Approximate values: calculated results with some random noise added.

Within the approximate r2SCAN+rVV10 with HSE06 band edges approximation, the electron barrier from the lower sheet into the upper for Mo0.5W0.5Te2 on MoS2 takes the value 0.9 eV.
For the segregation energy (from the interior of Si) for nitrogen occupying Ge or Si lattice sites at the interface of Si₀.₅Ge₀.₅ on (110)-oriented silicon (1.19×10¹⁴ atoms/cm²) (remark: another sort of site lies lower; the alloy is an ordered stand-in), the approximate DFT (r2SCAN) value is about -0.11 eV.
At the approximate hybrid DFT (HSE06) level, the migration barrier (in all three dimensions) for chlorine interstitial migration in wurtzite GaN (P6₃mc, #186, q=+1) is 1.4 eV.
The table lists the approximate DFT (r2SCAN) transition level above valence band (+2/+1) for a nearest-neighbor B_Al–Zr_Al pair in wurtzite AlN (P6₃mc, #186) as about -0.15 eV.
With approximate r2SCAN (VASP, relaxed), the shift of the electron barrier for the a-Ti₀.₅₀(Si,Ge)0.50/Si₀.₅Ge₀.₅ interface (wide sample 4) with one Si atom on the amorphous side (site 18, surrounded by 7 Ti and 2 Ge) replaced by S is about -0.15 eV.
The predicted electron barrier for the TaPd₃/diamond(110) contact (remark: this method failed its lab check), using approximate r2SCAN with HSE06 band edges, is 4.19 eV.
The table lists the approximate hybrid DFT (HSE06) binding energy (positive if they attract) (C_Si(0) + P_Ge(+1) + e⁻ → C_Si–P_Ge(0)) for C on Si's site next to P on Ge's site in zinc-blende SiGe (F-43m, an ordered alloy) (remark: C_Si–P_Ge(0) can rearrange into a lower defect; C_Si(0) can rearrange into a lower defect) as -0.10 eV.
Checked the approximate hybrid DFT (HSE06) migration barrier (within the (0 0 1) plane) for vanadium interstitial migration in tetragonal SnO (P4/nmm, #129, q=+3) (remark: The search reached its limit of time before it had tried every likely hop, so a lower path is likelier than usual; r2SCAN's barrier changed by +0.93 eV from the smaller supercell to the larger, so it may not be converged in the cell's size; The lowest form's or the saddle's largest moves, in the smaller cell and then in HSE06, add up to over 0.8 Å, so HSE06's value is less sure) and got about 0.96 eV.
In this work, the binding energy (positive if they attract) (between neutral defects) for a nearest-neighbor Cl_S–O_S pair in 2H-WS₂ at the approximate hybrid DFT (HSE06) level is about -0.14 eV.
With approximate r2SCAN+rVV10 with HSE06 band edges, the electron barrier from the lower sheet into the upper for HgI2 on GaSe is about -0.27 eV.
In the approximate DFT (r2SCAN) description of Cu as an interstitial at the interface of Si0.5Ge0.5 on Si(001) (0.84×10¹⁴ per cm²) (remark: another sort of site lies lower; the alloy is an ordered stand-in), the segregation energy (from the interior of Si0.5Ge0.5) is -0.29 eV.
When Mn in the Rh matrix (T = 550 K) is treated with approximate DFT (r2SCAN), the free energy of segregation to grain boundaries is about -0.17 eV.
Next is a nearest-neighbor As_Si–Clᵢ pair in c-Si, where approximate hybrid DFT (HSE06) puts the binding energy (positive if they attract) (between neutral defects) at about 1.62 eV.
The predicted transition level below conduction band (0/-1) for a nearest-neighbor B_Ge–Va_Ge pair in diamond-cubic Ge, using approximate hybrid DFT (HSE06), is 0.80 eV.
